Estimated by a model fitted to DFT

compound & system & method & association energy for E$_{F}$ at the CBM (energy cost of separating the pair) [eV] \\
\hline
beta-silicon carbide & silicon-site indium complexed with silicon-site germanium ($\mathrm{In_{Si}}$–$\mathrm{Ge_{Si}}$) & estimated hybrid DFT (HSE06) & -0.11 \\